Estimates for ideal, clean interfaces

compound & functional & remark & result \\
\hline
SrMg$_2$As$_2$ (0001) (P$\bar{3}$m1) covered by vanadium monoboride (001) (Cmcm) & ML-r2SCAN+rVV10 & this method failed a lab check: work of separation & work of separation per unit area 2.01 J/m2 \\
strontium tungstate (001) (I4$_1$/a) covered by La$_4$Ti$_3$O$_{12}$ (10$\bar{1}$4) (R$\bar{3}$) & ML-r2SCAN+rVV10 & - & work of separation per unit area 0.99 J/m2 \\
tantalum nitride (100) (Fm$\bar{3}$m) covered by NdGa$_2$ (10$\bar{1}$2) (P6/mmm) & ML-r2SCAN+rVV10 & - & work of separation per unit area 1.86 J/m2 \\
InGaP$_2$ (001) (P$\bar{4}$m2) [zincblende (100)] covered by protactinium (110) (I4/mmm) & ML-r2SCAN+rVV10 & this method failed a lab check: work of separation & work of separation per unit area 2.87 J/m2 \\
Ba$_3$P$_2$O$_8$ (0001) (R$\bar{3}$m) covered by Zr$_3$O (0001) (R$\bar{3}$c) & ML-r2SCAN+rVV10 & this method failed a lab check: work of separation & work of separation per unit area 0.55 J/m2 \\
Ta$_2$Ni (110) (I4/mcm) covered by antimony (01$\bar{1}$5) (R$\bar{3}$m) & ML-r2SCAN+rVV10 & - & work of separation per unit area 3.16 J/m2 \\
I41/amd YPO4(100) on Pmmm KAuO2(001) & ML-r2SCAN+rVV10 & - & work of separation per unit area 0.32 J/m2 \\
cadmium telluride (100) (F$\bar{4}$3m) covered by Ti$_5$Si$_4$ (001) (P4$_1$2$_1$2) & ML-r2SCAN+rVV10 & this method failed a lab check: work of separation & work of separation per unit area 1.61 J/m2 \\
Ag$_2$SiS$_3$ (10$\bar{1}$) (P2$_1$/c) covered by zinc (0001) (P6$_3$/mmc) & ML-r2SCAN+rVV10 & this method failed a lab check: work of separation & work of separation per unit area 0.55 J/m2 \\
chromium (110) on a niobium monoboride (010) (CrB type) substrate & ML-r2SCAN+rVV10 & this method has passed no lab check, and failed one on pairs that react & interface separation energy 4.07 J/m2 \\
cadmium telluride (100) (F$\bar{4}$3m) covered by calcium orthostannate (101) (Pbam) & ML-r2SCAN+rVV10 & - & work of separation per unit area 0.68 J/m2 \\
KErTe$_2$ (0001) (R$\bar{3}$m) covered by LuMg (111) (Pm$\bar{3}$m) & ML-r2SCAN+rVV10 & this method failed a lab check: work of separation & work of separation per unit area 0.74 J/m2 \\
MgAg (110) (Pm$\bar{3}$m) covered by niobium tetratelluride (100) (P4/mcc) & ML-r2SCAN+rVV10 & - & work of separation per unit area 1.02 J/m2 \\
HfIr$_3$ (111) (Pm$\bar{3}$m) covered by ditantalum silicide (112) (I4/mcm) & ML-r2SCAN+rVV10 & - & work of separation per unit area 5.13 J/m2 \\
PdCu$_3$ (100) (Pm$\bar{3}$m) covered by YbPd (110) (Pm$\bar{3}$m) & ML-r2SCAN+rVV10 & - & work of separation per unit area 2.83 J/m2 \\
Cmc21 Si2N2O(100) on Fm-3m HfO2(110) & ML-r2SCAN+rVV10 & - & work of separation per unit area 1.24 J/m2 \\